Within ML-r²SCAN, Mg4ZnIn7 [P-3m1, No. 164] is found to have a plasma frequency ωp of 7.49 eV.
Within ML-r²SCAN, a (01-12)-oriented TlRhF6 surface [R-3, No. 148] (from the bulk band edges) is found to have an ionization potential (IP) of 8.17 eV.
Within ML-r²SCAN, Y3MoC3 [Cmcm, No. 63] is found to have a compression modulus of 124 GPa.
Within ML-r²SCAN, Ba2SrAu2Al2O5 [I212121] (temperature: 300) is found to have a Tr(κL)/3 of the isotopically pure material at 300 K (BTE, r2SCAN functional) of 0.90 W/(m·K).
Zn2In2Ge2SeS7 [I4_1/a, No. 88] was studied in ML-HSE06, where its high-frequency dielectric constant ε∞ equals 6.33.
Within ML-r²SCAN, a (001)-oriented MgNi2Sn2 surface [Pmmn, No. 59] is found to have a vacuum work function of 4.26 eV.
LuScO3 [P6_3cm, No. 185] was studied in ML-r²SCAN, where its high-frequency dielectric constant ε∞ (r2SCAN) equals 4.08.
Within ML-r²SCAN with HSE06 band edges, interstitial hydrogen in CoAs3 [Im-3, No. 204] (remark: further charges may be stable) is found to have a transition level ε(0/1−) measured from the VBM of 0.16 eV.
Within ML-r²SCAN, Cu4Hf3O8 [R-3m, No. 166] is found to have an estimated band gap of 2.22 eV.
Within ML-r²SCAN+rVV10 with HSE06 band edges, a body-centered tetragonal In (110) contact to trigonal Si3N4 (10-10) (remark: this method failed a lab check) is found to have an n-SBH of 4.05 eV.
CaRe2O8 [P-3, No. 147] was studied in ML-HSE06, where its estimated band gap equals 5.53 eV.
Within ML-r²SCAN, MnTi2O6 [C2/m] is found to have an estimated band gap of 1.58 eV.
a (010)-oriented Zr2Au3Al5 surface [Cmc2_1, No. 36] was studied in ML-r²SCAN, where its surface energy γ equals 1.43 J/m^2.
An isolated Y solute atom in fcc In was studied in ML-r²SCAN, where its solution energy E_sol (elemental solute reference) equals -1.50 eV.
Within ML-HSE06 with spin–orbit coupling, the Hg0.25Zn0.5625Cd0.1875S0.5625Se0.25Te0.1875/InAlAs (In fraction 0.125) heterojunction grown on In0.5Al0.5As0.3125P0.6875(110) (remark: this method failed a lab check) is found to have a conduction band offset ΔEc (positive if lower in the first layer) of 0.79 eV.
indium in molybdenum at 700 K was studied in ML-r²SCAN, where its ΔG_seg (bulk → GB) equals -0.91 eV.
Within an ML model of a dielectric-dependent hybrid with spin–orbit coupling, the SrTiO3/La0.5Bi0.5Lu0.5Y0.5O3 heterojunction grown on YAl0.5Sc0.5O3(001) (remark: this method failed a lab check) is found to have a valence band offset ΔEv (positive if lower in the second layer) of -0.88 eV.
Within ML-r²SCAN+rVV10 with HSE06 band edges, Pt (111)/delafossite-structured CuAlO2 (01−12) is found to have an n-SBH of 2.21 eV.
Within ML-r²SCAN with HSE06 band edges, LaZn on BeTe(001) (remark: this method failed a lab check) is found to have an n-SBH of 1.08 eV.
Within ML-r²SCAN, SrY2TePdO8 [P4/n, No. 85] is found to have a compression modulus of 140 GPa.
Within ML-r²SCAN, Y10U3W2O30 [P2/c, No. 13] is found to have a formation enthalpy of -3.55 eV per atom.
Within ML-HSE06, the (100) surface of Ga7ErSb8 [F-43m] (from the bulk band edges) (remark: 4f levels left out) is found to have an ionization potential (IP) of 4.58 eV.
A neutral P vacancy in Mg2AuPN4 [Pmn21] (P-rich) was studied in ML-r²SCAN, where its formation energy E_f equals 8.08 eV.
Bi2GeSe4 [P-3, No. 147] was studied in ML-r²SCAN, where its high-frequency dielectric constant ε∞ equals 16.0.
SrSc2O4 [Pmmn, No. 59] was studied in ML-r²SCAN+U, where its conduction-band effective mass equals 0.92 m0.
Fm-3m NiSi2(110) on R3c BiFeO3(11-20) was studied in ML-r²SCAN+rVV10 (remark: this method failed a lab check), where its work of separation per unit area equals 2.00 J/m^2.
Within ML-r²SCAN, BaCaRh2As2 [Pnnm] is found to have a modulus of elasticity in shear of 33.4 GPa.
Within ML-HSE06, a (100)-oriented CsTa2F12 surface [P-1, No. 2] (from the bulk band edges) is found to have an ionization potential (IP) of 11.19 eV.
Within ML-HSE06, BaCa2O3 [P2_1/m, No. 11] is found to have a high-frequency dielectric constant ε∞ of 3.55.
Hf2Nb7Si2S [Pmm2] was studied in ML-r²SCAN, where its estimated band gap equals 0.00 eV.
Within ML-r²SCAN with HSE06's shift, amorphous Hf36Ge29Ti22La13 oxide (remark: a learned potential made the glass; this method failed a lab check) is found to have an estimated Tauc gap of 4.52 eV.
Within ML-HSE06 with spin–orbit coupling, Ge/Hg0.375Zn0.625S0.6875Se0.25Te0.0625 on GaAs(001) (remark: this method failed a lab check) is found to have a valence band offset ΔEv (positive if lower in the second layer) of 1.18 eV.